Neural-network predictions for materials that may not exist (not first-principles results).

Hf₅Mn₄Ru (space group P4/mmm); ML-r²SCAN; R(550 nm) 45.7 %